Surrogate-model predictions

Task: estimate the estimated r2SCAN+rVV10 result for a hexagonal Dy(0001)/orthorhombic K2PtS2(001) stack (remark: this method failed a lab check: work of separation).
Answer: separation work 0.9 J/m2

Task: estimate the estimated r2SCAN+rVV10 result for a cubic La(100)/tetragonal RbAgO(110) stack (remark: this method failed a lab check: work of separation).
Answer: separation work 1.85 J/m2

Task: estimate the estimated r2SCAN+rVV10 result for a tetragonal Fe2B(101)/hexagonal Co(0001) stack.
Answer: separation work 4.35 J/m2

Q: What does estimated r2SCAN+rVV10 give for an Ag(111) coating on anti-rutile-structured Ti2N(110) (remark: this method has passed no lab check, and failed one on pairs that react)?
A: The ideal work of separation (W_sep) is 2.44 J/m2.

Task: estimate the estimated r2SCAN+rVV10 result for a monoclinic As2Te3(100)/orthorhombic BaBr2(001) stack.
Answer: separation work 0.23 J/m2

Task: estimate the estimated r2SCAN+rVV10 result for an orthorhombic HfSi2(001)/tetragonal Cu2WS4(001) stack (remark: this method failed a lab check: work of separation).
Answer: separation work 0.54 J/m2

Q: What does estimated r2SCAN+rVV10 give for P-62m Pd2Ge(11-21) on P4/mmm PdHg(101)?
A: The separation work is 2.51 J/m2.

Q: What does estimated r2SCAN+rVV10 give for Rh(001) on MoB2(01−12) (rhombohedral MoB2 structure) (remark: this method has passed no lab check, and failed one on pairs that react)?
A: The ideal work of separation (W_sep) is 4.84 J/m2.

Task: estimate the estimated r2SCAN+rVV10 result for a cubic Pt(111)/hexagonal MoN(10-10) stack.
Answer: separation work 3.38 J/m2

Q: What does estimated r2SCAN+rVV10 give for a cubic V3Si(111)/tetragonal BaHI(001) stack (remark: this method failed a lab check: work of separation)?
A: The separation work is 0.59 J/m2.

Q: What does estimated r2SCAN+rVV10 give for Fd-3m HfMo2(110) on R-3m RbTbSe2(10-14) (remark: this method failed a lab check: work of separation)?
A: The separation work is 1.59 J/m2.

Q: What does estimated r2SCAN+rVV10 give for a trigonal PtSe2(0001)/monoclinic Ba2ZnO3(001) stack (remark: this method failed a lab check: work of separation)?
A: The separation work is 0.46 J/m2.